# Approximate values from a learned model for possibly hypothetical materials (not calculations)

Task: estimate the ML-r²SCAN+rVV10 result for monolayer arsenene on Au(110).
Answer: work of adhesion W_adh for rigid separation 1.00 J m-2

Q: What does ML-r²SCAN give for a (021)-oriented surface of Mo3N4 in Pnnm, orthorhombic?
A: The work function φ is 4.66 eV.

Task: estimate the ML-r²SCAN result for amorphous Al41Ti34Sc25 oxynitride with 47% N (remark: a learned potential made the glass).
Answer: static dielectric constant ε0 20.1

Task: estimate the ML-r²SCAN result for Ca4La12Co2Si4C3 in C2/m, monoclinic.
Answer: formation energy from the elements -0.31 eV atom⁻¹

Q: What does ML-r²SCAN+rVV10 give for a film of LuTaO4(11-1) (P2/c) on Si(110) (Fd-3m) (remark: this method failed a lab check)?
A: The work per unit area to separate the interface into two free surfaces is 1.25 J m-2.

Task: estimate the ML-r²SCAN result for Mg4In in I4/m, tetragonal.
Answer: estimated band gap Eg 0.00 eV

Q: What does ML-r²SCAN give for Pb-La-Hf-O glass (cation ratio Pb:La:Hf = 54:40:6) (remark: a learned potential made the glass)?
A: The static dielectric constant ε0 is 20.9.

Task: estimate the ML-r²SCAN+rVV10 with HSE06 band edges result for a film of Sn(100) on orthorhombic perovskite-structured LaScO3(010).
Answer: electron Schottky barrier 2.76 eV

Q: What does ML-r²SCAN+rVV10 with HSE06 band edges give for the Ti3C2Cl2/ML PdSe2 junction (remark: this method failed a lab check)?
A: The electron Schottky barrier is 0.92 eV.

Task: estimate the ML-r²SCAN result for the point defect V_U× in double perovskite Ba2ZnUO6 (U-rich).
Answer: E_f 15.35 eV

Task: estimate the ML-HSE06+SOC result for Zn0.25Cd0.75Se/CdS0.625Te0.375, pseudomorphic on ZnTe(001) (remark: this method failed a lab check).
Answer: ΔEv (first layer relative to the second layer) -0.29 eV

Q: What does ML-r²SCAN+rVV10 give for H12C5Se5O4 in C2/m, monoclinic?
A: The bulk modulus B0 is 16.1 GPa.